Estimates, from a fitted model

Columns: ML-estimated volume modulus [GPa]; ML-estimated linear thermal expansion coefficient [ppm/°C]; ML-estimated formation enthalpy [eV per atom]; ML-estimated thermal conductivity [W/(m K)]
SnCl4, 8.1 28.6 -1.1 1.25
Ba5Ga5SiGe, 36.4 17.1 -0.51 1.31
Hf2Mn3F20, 28.0 15.5 -3.1 1.97
Er0.85Ho0.15H2, 87 14.7 -0.74 37.1
Sr6ZrNi3O11, 116 12.9 -2.7 2.34
CuAl0.5In0.5Te2, 47.8 9.0 -0.40 2.97
CaSrO2, 101 13.1 -3.2 8.2
BBrO, 11.6 26.3 -1.7 4.61
Cs3P, 13.6 37.9 -0.39 0.492
Ge4Os, 136 11.3 -0.10 8.5
Rh5.17Mo7.83, 274 8.3 -0.11 26.8
MnBi4Te7, 32.3 14.8 -0.23 1.29
YV4Bi12, 55 16.4 -0.14 2.81
ZrF2, 85 11.7 -3.3 7.0
Mg0.99Mn0.01O2H2, 40.8 14.4 -1.9 15.7
In0.95Al0.05N, 133 4.3 -0.15 38.0
InTlS3, 31.1 13.7 -0.50 0.92
Mn2Ru2O7, 204 7.3 -1.5 5.6
Ti0.37Fe0.63 (space group Im-3m, no. 229), 174 11.6 -0.25 18.7
STe, 17.0 27.9 0.00 1.91
Ba3PCl3, 29.0 18.8 -2.3 1.20
CaV(GeO3)2 (space group C2/c, no. 15), 112 8.8 -2.4 4.41
Sc0.65Zr0.1F3.35, 31.3 15.0 -3.4 3.03
Ti0.7V0.3 (space group Im-3m), 112 9.2 0.00 14.0